A fitted model's guesses (not first-principles results).

crystal & symmetry & system & theory & γ$_{surf}$ [J/m²] \\
\hline
MoIr$_{5}$Cu$_{3}$(011) surface & No. 44 & - & ML-r²SCAN & 2.44 \\
Ti3In4Co4AgRh4 & R-3 & (21-31) surface & ML-r²SCAN & 1.86 \\
Ga$_{2}$VO$_{4}$(001) surface & No. 141 & - & ML-r²SCAN & 0.97 \\
LaZn$_{7}$(331) surface & No. 225 & - & ML-r²SCAN & 0.70 \\
BaRh$_{2}$Si$_{2}$(100) surface & No. 14 & - & ML-r²SCAN & 1.14 \\
ScSiO$_{3}$(11-1) surface & No. 15 & - & ML-r²SCAN & 1.00 \\
ThO$_{2}$(SeO$_{3}$) & No. 11 & (100) face & ML-r2SCAN+rVV10 & 0.52 \\
MoAgAsS & P3m1 & (0001) surface & ML-r2SCAN+rVV10 & 0.93 \\
SnSSe(100) surface & No. 11 & - & ML-r2SCAN+rVV10 & 0.20 \\
Sn$_{3}$Te$_{2}$Se(121) surface & No. 62 & - & ML-r²SCAN & 0.19 \\
Hf3Pt4 & R-3 & (11-20) surface & ML-r²SCAN & 1.79 \\
Zr$_{12}$Ti$_{6}$FeW$_{2}$O$_{36}$(21-31) surface & No. 148 & - & ML-r²SCAN & 1.30 \\